Machine-learning estimates, not calculations

ZnO (space group P63mc), Nb migration by the vacancy mechanism, wurtzite, on Zn's site, paired with a vacancy of Zn, charge +1 by surrogate r2SCAN → migration barrier 1.78 eV
cubic germanium (Ge) (space group Fd-3m, No. 227), Si hopping between interstitial positions, diamond-cubic, charge state 0 by surrogate r2SCAN → migration barrier 0.67 eV
tetragonal titanium(IV) oxide (TiO2) (space group I4_1/amd, No. 141), Mo hopping between interstitial positions, anatase, charge state +6 by ML-estimated r2SCAN → migration barrier 2.28 eV
cubic magnesium monoxide (MgO) (space group Fm-3m, No. 225), Cl hopping between interstitial positions, rock-salt, charge state -1 by ML-r2SCAN → migration barrier 1.47 eV
hexagonal gallium mononitride (GaN) (space group P6_3mc, No. 186), F hopping between interstitial positions, wurtzite, charge state +1 by ML-estimated HSE06 → migration barrier 2.38 eV
cubic boron nitride (BN) (space group F-43m, No. 216), K hopping between interstitial positions, zinc-blende, charge state +1 by ML-estimated r2SCAN → migration barrier 1.76 eV
tetragonal tin(II) oxide (SnO) (space group P4/nmm, No. 129), N hopping between interstitial positions, tetragonal, charge state +1 by estimated r2SCAN → migration barrier 1.26 eV
Al (space group Fm-3m), Hf migration by the vacancy mechanism, fcc, on Al's site, paired with a vacancy of Al by ML-predicted r2SCAN → migration barrier 1.78 eV
cubic calcium difluoride (CaF2) (space group Fm-3m, No. 225), In hopping between interstitial positions, fluorite-type, charge state +1 by ML-HSE06 → migration barrier 1.11 eV
hexagonal aluminium nitride (AlN) (space group P6_3mc, No. 186), Al-vacancy-assisted migration of Al-site Sr, wurtzite, charge state -4 by ML-r2SCAN → migration barrier 3.01 eV
GaAs (space group F-43m), vanadium migration by the interstitial mechanism, zinc-blende, charge +3 by ML-HSE06 → migration barrier 1.37 eV
hexagonal elemental ruthenium (Ru) (space group P6_3/mmc, No. 194), Ru-vacancy-assisted migration of Ru-site Cu, hcp by ML-r2SCAN → migration barrier 2.07 eV
cubic gallium monophosphide (GaP) (space group F-43m, No. 216), B hopping between interstitial positions, zinc-blende, charge state +3 by estimated r2SCAN → migration barrier 1.28 eV
HfSiO4 (space group I41/amd), Ag migration by the interstitial mechanism, zircon-type, charge -1 by surrogate r2SCAN → migration barrier 0.22 eV
cubic zinc telluride (ZnTe) (space group F-43m, No. 216), Te-vacancy-assisted migration of Te-site F, zinc-blende, charge state -1 by surrogate r2SCAN → migration barrier 2.08 eV
cubic titanium(III) nitride (TiN) (space group Fm-3m, No. 225), N-vacancy-assisted migration of N-site Cd, rock-salt by surrogate r2SCAN → migration barrier 3.46 eV
rhombohedral yttrium oxide fluoride (YOF) (space group R-3m, No. 166), Fe hopping between interstitial positions, rhombohedral, charge state +2 by estimated HSE06 → migration barrier 2.06 eV
hexagonal tantalum(III) nitride (TaN) (space group P-6m2, No. 187), N-vacancy-assisted migration of N-site K, WC-type by ML-r2SCAN → migration barrier 4.57 eV
cubic boron monoarsenide (BAs) (space group F-43m, No. 216), Mn hopping between interstitial positions, zinc-blende, charge state +2 by estimated r2SCAN → migration barrier 1.95 eV
monoclinic gallium sesquioxide (Ga2O3) (space group C2/m, No. 12), Mo hopping between interstitial positions, β-phase, charge state 0 by ML-estimated r2SCAN → migration barrier 1.02 eV
hexagonal beryllium monoxide (BeO) (space group P6_3mc, No. 186), Ge hopping between interstitial positions, wurtzite, charge state 0 by surrogate r2SCAN → migration barrier 0.92 eV
cubic cadmium(II) telluride (CdTe) (space group F-43m, No. 216), Au hopping between interstitial positions, zinc-blende, charge state +3 by estimated r2SCAN → migration barrier 0.99 eV
cubic gallium(III) antimonide (GaSb) (space group F-43m, No. 216), Ga-vacancy-assisted migration of Ga-site Zr, zinc-blende, charge state +2 by estimated r2SCAN → migration barrier 1.86 eV
cubic yttrium aluminium garnet (Y3Al5O12) (space group Ia-3d, No. 230), Pd hopping between interstitial positions, garnet, charge state 0 by estimated HSE06 → migration barrier 0.57 eV
tetragonal ordered In0.5Ga0.5As (space group P-4m2, No. 115), Ti hopping between interstitial positions, ordered zinc-blende, charge state +4 by ML-estimated r2SCAN → migration barrier 1.53 eV
tetragonal zirconium(IV) oxide (ZrO2) (space group P4_2/nmc, No. 137), O-vacancy-assisted migration of O-site Cl, tetragonal, charge state +1 by ML-r2SCAN → migration barrier 3.52 eV
trigonal lanthanum sesquioxide (La2O3) (space group P-3m1, No. 164), Cu hopping between interstitial positions, hexagonal, charge state 0 by surrogate HSE06 → migration barrier 0.63 eV
SiC (space group P63mc), As migration by the interstitial mechanism, 4H, charge +3 by estimated r2SCAN → migration barrier 2.47 eV
rhombohedral lithium metatantalate (LiTaO3) (space group R3c, No. 161), O-vacancy-assisted migration of O-site I, rhombohedral, charge state +1 by ML-predicted r2SCAN → migration barrier 3.39 eV
cubic aluminium arsenide (AlAs) (space group F-43m, No. 216), W hopping between interstitial positions, zinc-blende, charge state +2 by surrogate r2SCAN → migration barrier 1.42 eV
CoSi2 (space group Fm-3m), Ba migration by the vacancy mechanism, fluorite-type, on Si's site, paired with a vacancy of Si by ML-estimated r2SCAN → migration barrier 2.43 eV
tetragonal tin(IV) oxide (SnO2) (space group P4_2/mnm, No. 136), O-vacancy-assisted migration of O-site C, rutile, charge state -2 by estimated r2SCAN → migration barrier 3.04 eV